Neural-network predictions for known or invented materials:

Calculations on monoclinic NaSc(CO₃)₂ (C2/c) with ML-r2SCAN yield a hole density of states mass of 6.3 m_e.

With ML-r2SCAN+U, we obtain for triclinic Ti₃Cr₃Sb₂P₁₂Ru₄O₄₈ (P1̄) a hole density of states mass of 9.5 m_e.

Calculations on monoclinic K₂Mg₃S₄ (P2/c) with ML-r2SCAN yield a hole density of states mass of 3.43 m_e.

Calculations on rhombohedral CsLaIn₂Cl₆ (R3) with ML-r2SCAN+rVV10 yield a hole density of states mass of 5.6 m_e.

With ML-r2SCAN+rVV10, we obtain for ZrMo3Se8 (P-6m2) a hole density of states mass of 1.46 m_e.

With ML-r2SCAN+rVV10, we obtain for RbY2AgSe4 (Cmcm) a hole density of states mass of 0.84 m_e.

Calculations on trigonal YMgCuSi₉P₁₄ (P3m1) with ML-r2SCAN yield a hole density of states mass of 2.50 m_e.

With ML-r2SCAN+U, we obtain for CsBaCrF6 (P312) a hole density of states mass of 26.7 m_e.

Calculations on triclinic C₁₄H₁₆Zn₆NiO₄S₂ (P1̄) with ML-r2SCAN+rVV10 yield a hole density of states mass of 6.6 m_e.

Calculations on monoclinic VAu₂F₉ (C2/c) with ML-r2SCAN+rVV10 yield a hole density of states mass of 7.6 m_e.

With ML-r2SCAN, we obtain for monoclinic AgAs₂O₆ (C2/c) a hole density of states mass of 5.0 m_e.

With ML-r2SCAN+U, we obtain for cubic Sr₂BiThO₆ (Fm3̄m) a hole density of states mass of 3.33 m_e.

With ML-r2SCAN+rVV10, we obtain for triclinic Si₁₀H₁₁Cl₂P₃Pt (P1̄) a hole density of states mass of 3.50 m_e.

Calculations on triclinic NbCu₂H₈N₇O₁₄ (P1) with ML-r2SCAN+rVV10 yield a hole density of states mass of 9.8 m_e.

With ML-r2SCAN+U, we obtain for monoclinic CoAlTeO₆ (C2/c) a hole density of states mass of 4.7 m_e.

Calculations on trigonal Ni₇TiO₁₆ (P3̄m1) with ML-r2SCAN+U yield a hole density of states mass of 9.9 m_e.

With ML-r2SCAN+U, we obtain for triclinic FeCr₂Ti₃(VO₄)₆ (P1) a hole density of states mass of 7.6 m_e.

With ML-r2SCAN+rVV10, we obtain for HfTa2O7 (Pnna) a hole density of states mass of 4.2 m_e.

Calculations on orthorhombic RuSnTe (Pca2₁) with ML-HSE06+SOC yield a hole density of states mass of 1.67 m_e.

Calculations on tetragonal Ba₂InO₃At (P4/nmm) with ML-r2SCAN+rVV10 yield a hole density of states mass of 2.86 m_e.

With ML-r2SCAN+rVV10, we obtain for triclinic C₁₀H₁₂O₂Cr₄Mo (P1̄) a hole density of states mass of 10.5 m_e.

With ML-r2SCAN+U, we obtain for triclinic MgNi₂AsO₆ (P1) a hole density of states mass of 8.1 m_e.

With ML-r2SCAN+rVV10, we obtain for C13H17BrO5Se (P21) a hole density of states mass of 9.9 m_e.

With ML-r2SCAN, we obtain for monoclinic Li₄WO₅ (C2/c) a hole density of states mass of 7.8 m_e.